According to ML-DFT (PBEsol), ScPdAuZn [F-43m, #216] has an intrinsic resistivity at 300 K of 20 uOhm cm.

According to ML-r2SCAN meta-GGA, KY14Mn7Bi7B7C4 [I4/mmm, #139] has an intrinsic resistivity at 300 K of 104 uOhm cm.

At the ML-r2SCAN meta-GGA level, ZrMgZn [P-62c, #190] shows an intrinsic resistivity at 300 K of 89 uOhm cm.

At the ML-r2SCAN meta-GGA level, DyNi4As2 [P42/mnm, #136] shows an intrinsic resistivity at 300 K of 38 uOhm cm.

According to ML-r2SCAN meta-GGA, PrIn2SbPt10 [I4/mmm, #139] has an intrinsic resistivity at 300 K of 23 uOhm cm.

At the ML-r2SCAN meta-GGA level, Nb6Al3Ga9BiO10 [Pm, #6] shows an intrinsic resistivity at 300 K of 38 uOhm cm.

According to ML-r2SCAN meta-GGA, Y6C2AsS3 [C2/m, #12] has an intrinsic resistivity at 300 K of 25 uOhm cm.

According to ML-r2SCAN meta-GGA, Lu4O5 [P-3, #147] has an intrinsic resistivity at 300 K of 51 uOhm cm.

At the ML-r2SCAN meta-GGA level, ScSi3 [Pm-3m, #221] shows an intrinsic resistivity at 300 K of 12 uOhm cm.

At the ML-r2SCAN meta-GGA level, BaPdSn3 [I4mm, #107] shows an intrinsic resistivity at 300 K of 20 uOhm cm.

According to ML-DFT (PBEsol), Hf3N2 [P-3m1, #164] has an intrinsic resistivity at 300 K of 33 uOhm cm.

According to ML-DFT (PBEsol), La10Ge4N3 [I4/mmm, #139] has an intrinsic resistivity at 300 K of 88 uOhm cm.

According to ML-DFT (PBEsol), Zr3Ru3BP2 [P-62m, #189] has an intrinsic resistivity at 300 K of 67 uOhm cm.

According to ML-r2SCAN meta-GGA, Zr5Al3C2 [Pmmn, #59] has an intrinsic resistivity at 300 K of 66 uOhm cm.

At the ML-DFT (PBEsol) level, La4As3N [Cmmm, #65] shows an intrinsic resistivity at 300 K of 95 uOhm cm.

According to ML-r2SCAN meta-GGA, BiZn [Pm-3m, #221] has an intrinsic resistivity at 300 K of 22 uOhm cm.

At the ML-DFT (PBEsol) level, LaNiB4 [Cmmm, #65] shows an intrinsic resistivity at 300 K of 32 uOhm cm.

At the ML-r2SCAN meta-GGA level, Au2NiIr [R3m, #160] shows an intrinsic resistivity at 300 K of 11 uOhm cm.

According to ML-DFT (PBEsol), Sc4NbCo4Cu5Pt2 [Amm2, #38] has an intrinsic resistivity at 300 K of 43 uOhm cm.

According to ML-r2SCAN meta-GGA, Y2Pd14B5 [I41/amd, #141] has an intrinsic resistivity at 300 K of 31 uOhm cm.

At the ML-r2SCAN meta-GGA level, SrLa3Rh8 [R3m] shows an intrinsic resistivity at 300 K of 43 uOhm cm.

According to ML-r2SCAN meta-GGA, OsSb2 [P63/mmc, #194] has an intrinsic resistivity at 300 K of 55 uOhm cm.

At the ML-PBEsol+SOC level, Sr2Si2RuPt [Cm, #8] shows an intrinsic resistivity at 300 K of 36 uOhm cm.

According to ML-r2SCAN meta-GGA, La2Tl [Pnma] has an intrinsic resistivity at 300 K of 201 uOhm cm.